antifluorite Rh2P (110) contact to trigonal CaZn2P2 (10-11) / ML-r2SCAN+rVV10 with HSE06 band edges (remark: this method failed a lab check) / Ec − EF at the interface: 0.9 eV
Co2SeS3 (P212121) / ML-HSE06 / predicted band gap: 0.0 eV